Estimated by a model fitted to DFT

With surrogate HSE06, we obtain for a complex of an Ag_Zn substitution and a missing Zn atom in wurtzite ZnO (P63mc) (remark: shallow levels aren't counted) a transition level below conduction band (+1/0) of 2.14 eV.

Calculations on Ti on Hf's site next to interstitial Cu in monoclinic HfO2 with ML-HSE06 yield a binding energy (positive if they attract) (Fermi level at the host's own trapped hole's level) of 0.32 eV.

With ML-predicted HSE06, we obtain for the La_Al-Ni_i pair in α-Al2O3 a fixed-charge binding energy for La_Al(0) + Ni_i(-1) + e⁻ → La_Al–Ni_i(-2) of 0.71 eV.

Calculations on the first-neighbour pair formed by S at a site normally held by C and Ti on the C sublattice in C (Fd-3m) with ML-HSE06 (remark: shallow levels aren't counted) yield a +1/0 level relative to the VBM of 3.47 eV.

Calculations on Lu substituting for Si with Al on the Si sublattice as its nearest neighbour in 4H-SiC with estimated HSE06 yield a binding energy associated with Al_Si(-1) + Lu_Si(+1) → Al_Si–Lu_Si(0) of 0.56 eV.

Calculations on the Be_Ga-Mo_Ga complex in monoclinic Ga2O3 with ML-estimated HSE06 yield a complex binding energy for total charge 0 of 0.55 eV.

Calculations on Na on Ga's site next to Nb on In's site in In0.5Ga0.5As, with In and Ga in alternate (001) planes (the real alloy is mostly random) with estimated HSE06 yield a binding energy (positive if they attract) (Na_Ga(-2) + Nb_In(+2) → Na_Ga–Nb_In(0)) of 1.14 eV.

Calculations on the first-neighbour pair formed by Be substituting for Ti and one Zn atom in place of a host Ti atom in anatase TiO2 with surrogate HSE06 yield a binding energy (attraction positive) for Be_Ti(+1) + Zn_Ti(0) → Be_Ti–Zn_Ti(+1) of 1.04 eV.

Calculations on interstitial Pd carrying total charge 0 in zinc-blende ZnS with surrogate r2SCAN yield a migration barrier of 0.59 eV.

Calculations on one Te atom in place of a host As atom next to a single Br atom replacing As in zinc-blende AlAs (F-43m) with ML-HSE06 (remark: shallow levels aren't counted) yield a thermodynamic +3/+1 level above the valence band of 1.05 eV.

With surrogate HSE06, we obtain for diffusing Ag interstitials with charge 0 in BAs (F-43m) (zinc-blende) a migration barrier of 1.08 eV.

Calculations on a nearest-neighbor pair of Sn substituting for Ge and F replacing an O atom in rutile GeO2 with ML-estimated HSE06 yield a complex binding energy with E_F at mid-gap of -0.04 eV.

Calculations on Fe interstitial with charge +1 in SnO (tetragonal) with ML-predicted r2SCAN yield a diffusion barrier of 0.52 eV.

Calculations on a complex of one F atom in place of a host As atom and As at an interstitial site at nearest-neighbour separation in ZB GaAs with ML-estimated HSE06 (remark: shallow levels aren't counted) yield a transition level for +1/0 relative to the VBM of 0.86 eV.

With estimated HSE06, we obtain for a complex of substitutional C on the O site and Li at a site normally held by Ti at nearest-neighbour separation in tetragonal SrTiO3 a complex binding energy, C_O(-1) + Li_Ti(-3) → C_O–Li_Ti(-4) of -0.3 eV.

Calculations on diffusing Pd interstitials in charge state +1 in β-Si3N4 with surrogate r2SCAN yield a migration barrier of 0.29 eV.

Calculations on Sn migration by the interstitial mechanism in YOF (R-3m) (rhombohedral, charge +4) with ML-predicted HSE06 yield a kinetic barrier to long-range diffusion of 2.58 eV.

With surrogate r2SCAN, we obtain for the Cr interstitial, q = 0 in silicon a long-range migration barrier of 0.95 eV.

Calculations on the Fe_i-Na_i complex in Hf0.5Zr0.5O2 in hafnia's polar orthorhombic form, with Hf and Zr in alternate (001) planes with ML-predicted HSE06 yield a fixed-charge binding energy for Fe_i(0) + Na_i(+1) → Fe_i–Na_i(+1) of 0.18 eV.

With ML-predicted HSE06, we obtain for Mg on Si's site next to interstitial Na in α-quartz SiO2 (remark: shallow levels aren't counted) a transition level below conduction band (+1/0) of 6.32 eV.

With ML-predicted HSE06, we obtain for the C_i defect next to the Pt-on-Si substitution in zinc-blende SiGe (an ordered alloy) a complex binding energy, Pt_Si(-1) + C_i(-1) → Pt_Si–C_i(-2) of 0.99 eV.

Calculations on a nearest-neighbor pair of a H_i interstitial and Br at a Sb site in zinc-blende GaSb (F-43m) with ML-HSE06 yield a complex binding energy with E_F at the valence band's top of 0.33 eV.

Calculations on the V_Ga defect in the first coordination shell of P on the Ga sublattice in wurtzite GaN with ML-HSE06 (remark: shallow levels aren't counted) yield a transition level above valence band (+2/+1) of 0.46 eV.

Calculations on substitutional Be on the Ga sublattice diffusing with a Ga vacancy with charge -4 in zinc-blende GaP with ML-estimated HSE06 yield an activation energy for migration of 2.09 eV.

Calculations on substitutional Ga on the O site adjacent to Zn at a site normally held by Ga in InGaZnO4 (P2/m) (an ordered alloy) with estimated HSE06 yield a fixed-charge binding energy for Ga_O(+1) + Zn_Ga(-1) → Ga_O–Zn_Ga(0) of 1.14 eV.

Calculations on a complex of the Ge_Y substitutional defect and Sn occupying one Y site at nearest-neighbour separation in bixbyite Y2O3 with estimated HSE06 yield a binding energy of the pair in charge state +2 of 0.22 eV.

Calculations on the Ca_Al-Sc_Al pair in 2H-AlN with surrogate HSE06 yield a binding energy of the complex formed via Ca_Al(+1) + Sc_Al(0) → Ca_Al–Sc_Al(+1) of 0.06 eV.

With estimated HSE06, we obtain for Na on Al's site next to interstitial H in rhombohedral LaAlO3 (R-3c) a complex binding energy for total charge -3 of 0.04 eV.

Calculations on the In-on-Zr substitution adjacent to a single Ag atom replacing Zr in monoclinic ZrO2 (P21/c) with ML-estimated HSE06 (remark: shallow levels aren't counted) yield a ε(-2/-3) above the valence band maximum of 2.07 eV.

With estimated HSE06, we obtain for N at a S site paired with Si on the W site in tungstenite (WS2) (P63/mmc) a binding energy (positive if they attract) (N_S(0) + Si_W(0) → N_S–Si_W(0)) of 0.09 eV.